formula	method	interfacial energy per unit area (γ_int) [J/m²]
MgIr2 on top of 6H-SiC (0001)	ML-DFT (r2SCAN)	1.0
TiIr on top of AlAs (110)	ML-DFT (r2SCAN)	0.8
Hf2Ni on diamond(110)	ML-DFT (r2SCAN)	2.9
C49-TiSi2 on top of β-Ga2O3 (001)	ML-DFT (r2SCAN)	-0.7
HfRh3 on diamond(001)	ML-DFT (r2SCAN)	4.0
Hf2Ga on top of InGaP2 (001)	ML-DFT (r2SCAN)	-0.3
VSi2 on top of AlN (10-10)	ML-DFT (r2SCAN)	2.7
Cr3Ga on CdZnTe2(001)	ML-DFT (r2SCAN)	1.6
IrSn2 on α-Ga2O3(0001)	ML-DFT (r2SCAN)	1.3
Mo3Si on top of CdSe (0001)	ML-DFT (r2SCAN)	1.4
LaC2 on top of AlGaSb2 (001)	ML-DFT (r2SCAN)	-0.3
Ni on InGaAs2(110)	ML-DFT (r2SCAN)	0.8
HfMo2 on top of 3C-SiC (100)	ML-DFT (r2SCAN)	1.7
Ta2AlC on top of Ge (111)	ML-DFT (r2SCAN)	0.6
Pd2Ga on top of β-Ga2O3 (001)	ML-DFT (r2SCAN)	1.7
CoSi on top of 6H-SiC (0001)	ML-DFT (r2SCAN)	2.2
ScGe on AlN(10-10)	ML-DFT (r2SCAN)	1.6
V2H on top of AlN (0001)	ML-DFT (r2SCAN)	2.2
Ta2Co on top of O-terminated diamond (110)	ML-DFT (r2SCAN)	-2.8
CuS on top of GaN (000-1)	ML-DFT (r2SCAN)	1.4
Pd2Si on 4H-SiC(000-1)	ML-DFT (r2SCAN)	1.8
ErGa3 on top of GaN (000-1)	ML-DFT (r2SCAN)	0.8
HfH2 on GaP(001)	ML-DFT (r2SCAN)	0.6
Pt3Pb on top of InGaAs2 (110)	ML-DFT (r2SCAN)	-0.3
PdGe on top of GaAs (100)	ML-DFT (r2SCAN)	0.9
PdSi on top of H-terminated diamond (111)	ML-DFT (r2SCAN)	0.2
LaZn on top of Si (111)	ML-DFT (r2SCAN)	-0.5
Sc2Sb on top of Si (100)	ML-DFT (r2SCAN)	0.3
Fe on AlGaSb2(001)	ML-DFT (r2SCAN)	3.3
VH2 on top of CdSe (0001)	ML-DFT (r2SCAN)	0.7
MgCu2 on Si(110), with segregated P	ML-DFT (r2SCAN)	0.5
Rh2Si on top of c-BN (110)	ML-DFT (r2SCAN)	3.9